Estimated by a model fitted to DFT

formula  theory  remark  work of separation [J/m²]
Pbcn W2C(101) on P63/mmc Mo2GaC(10-12)  surrogate r²SCAN+rVV10  -  4.87
ScPt3 (111) deposited on SrNb4O6 (001)  surrogate r²SCAN+rVV10  -  1.82
Nb2GaC (0001) deposited on InP (111)B  surrogate r²SCAN+rVV10  this method failed a lab check: work of separation  3.69
LaBi (100) deposited on HoAs (100)  surrogate r²SCAN+rVV10  -  0.84
LaMg (100) deposited on NiB (111)  surrogate r²SCAN+rVV10  -  3.01
Zr5Ge3 (10-10) deposited on LaPt2 (100)  surrogate r²SCAN+rVV10  -  3.18
Pnma BaBr2(001) on R-3m TlBiS2(0001)  surrogate r²SCAN+rVV10  -  0.28
Ti3AlN (110) deposited on AgI (110)  surrogate r²SCAN+rVV10  this method failed a lab check: work of separation  1.88